Rough figures, taken from calculations and perturbed at random

[approximate HSE06] hexagonal La2O3 (P-3m1), O_i-O_i complex: binding energy (Fermi level at mid-gap) = 0.33 eV
[approximate HSE06] alpha-Al2O3 (R-3c), complex of substitutional C on the O sublattice and a Ge_Al substitution: pair binding energy (C_O(-2) + Ge_Al(+1) → C_O–Ge_Al(-1)) = 3.36 eV
[approximate HSE06] zinc-blende GaP, nearest-neighbor pair of a vacant phosphorus site and zinc replacing a gallium atom (remark: v_P can rearrange into a lower defect): energy gain upon Zn_Ga(-1) + v_P(0) → Zn_Ga–v_P(-1) = 0.27 eV
[approximate HSE06] SiGe, ordered as zinc blende (the real alloy is random), Sb atom occupying a Si site next to a H interstitial (remark: Sb_Si–H_i can rearrange into a lower defect): energy lowering upon pairing, Sb_Si(+1) + H_i(+1) → Sb_Si–H_i(+2) = -0.19 eV
[approximate HSE06] α-quartz SiO2, gallium at a silicon site next to nitrogen on the oxygen site: energy lowering upon pairing, Ga_Si(-1) + N_O(0) → Ga_Si–N_O(-1) = -0.03 eV
[approximate HSE06] wurtzite GaN (P63mc), one In atom in place of a host Ga atom with Mg on the Ga sublattice as its nearest neighbour (remark: a level of In_Ga–Mg_Ga(0) may be missing): binding energy in the neutral charge state = 0.38 eV
[approximate HSE06] zinc-blende GaAs (F-43m), Cu_Ga-V_As complex (remark: the host may rearrange around Cu_Ga–v_As(-3); v_As can rearrange into a lower defect): binding energy of the complex formed via Cu_Ga(-2) + v_As(-1) → Cu_Ga–v_As(-3) = 0.44 eV
[approximate HSE06] quartz-type GeO2, Al_Ge-P_Ge pair: binding energy when E_F lies at mid-gap = 1.12 eV
[approximate HSE06] Hf0.5Zr0.5O2 in hafnia's polar orthorhombic form, with Hf and Zr in alternate (001) planes, nearest-neighbor pair of Y at a Zr site and Ti in place of one Hf atom (remark: the host may rearrange around Ti_Hf–Y_Zr(+1); the host may rearrange around Ti_Hf(+2); the host may rearrange around Y_Zr(+1)): complex binding energy with E_F at the host's own trapped hole's level = 0.11 eV
[approximate HSE06] monoclinic HfO2, complex of a Ca_Hf substitution and nitrogen in place of one oxygen atom (remark: the host may rearrange around Ca_Hf–N_O(+5); Ca_Hf–N_O(+5) may not be converged; the host may rearrange around Ca_Hf(0); N_O(+5) may not be converged): binding energy of the pair in charge state +5 = 1.61 eV
[approximate HSE06] baddeleyite (ZrO2), nearest-neighbor pair of substitutional Nb on the Zr sublattice and Ga replacing a Zr atom: binding energy, neutral complex from neutral partners = 3.53 eV
[approximate HSE06] β-Ga2O3 (C2/m), Zr on Ga's site next to a vacancy of O: complex binding energy, Zr_Ga(+1) + v_O(0) → Zr_Ga–v_O(+1) = -0.83 eV